These calculated values have been blurred a little, so none is exact.

Applied to a hexagonal Co(0001)/rhombohedral AgScO₂(0001) stack (remark: this method failed a lab check: a barrier's change between two metals on one substrate), approximate r²SCAN+rVV10 with HSE06 band edges gives the φ_Bn as 2.9 eV.
The table lists the approximate HSE binding energy of the complex (energy released on pairing) for F_{O}⁺ + Va_{Hf}⁰ ⇌ (F_{O}-Va_{Hf})⁺ for a vacant Hf site neighboring O-site F in hafnium zirconate (Pc, chemically ordered alloy) (remark: F_O–v_Hf(+1) can rearrange into a lower defect; the host may rearrange around F_O–v_Hf(+1); F_O–v_Hf can rearrange into a lower defect; v_Hf(0) can rearrange into a lower defect; the host may rearrange around v_Hf(0); v_Hf can rearrange into a lower defect) as 0.28 eV.
Based on approximate HSE, the ε(0/-) − E_v for a substitutional S impurity in carbon (Fd3̄m) is estimated at 5.1 eV.
For O-site N neighboring Al-site C in α-aluminium oxide, the ε(2-/3-) − E_v expected from approximate PBE0 is about 7.8 eV.
If you need the φ_Bp for TaPt3 on InGaAs2(110) (remark: this method failed its lab check), approximate r²SCAN with HSE06 band edges gives 0.2 eV.
We report the approximate HSE binding energy of the complex (energy released on pairing) for Va_{Si}⁻ + Hᵢ⁺ ⇌ (Va_{Si}-Hᵢ)⁰ for H in an interstitial position neighboring a vacant Si site in zircon-type hafnium(IV) silicate (remark: the host may rearrange around v_Si–H_i(0); v_Si can rearrange into a lower defect) as 2.58 eV.
The approximate r²SCAN data give the ε(2-/3-) − E_v for a vacant N site in wurtzite aluminium nitride (P6₃mc) (remark: at or just beyond a band edge in HSE06) as about 5.59 eV.
For the interface of Ge on Si0.25Ge0.75(001) (remark: the alloy is an ordered stand-in), the VBM of Ge relative to Si₀.₂₅Ge₀.₇₅ at the approximate r²SCAN level of theory is -0.1 eV.
With approximate HSE, the E_c − ε(0/-) for Cu on Ga's site next to Se on As's site in zinc-blende GaAs (F-43m) is about 1.37 eV.
The approximate r²SCAN per-defect segregation energy for a Σ5(210) boundary in molybdenum modeled in a 2-fold cell with a roomy-site vacancy plus O and S interstitials at sites 1 and 2 respectively is about -2.2 eV.
